Surrogate-model predictions

film of Ru₂Si (010) on bismuth diselenide (100) | ML-predicted r2SCAN+rVV10 (remark: this method failed a lab check: work of separation) | W_sep: 2.3 J/m²
film of V₃Ge (100) on silver hexafluorotantalate (001) | ML-predicted r2SCAN+rVV10 (remark: this method failed a lab check: work of separation) | W_sep: 1.5 J/m²
film of chromium tetraboride (101) on SRO (010) | ML-predicted r2SCAN+rVV10 | W_sep: 3.2 J/m²
film of rubidium iodide (110) on cesium oxide (0001) | ML-predicted r2SCAN+rVV10 | W_sep: 0.2 J/m²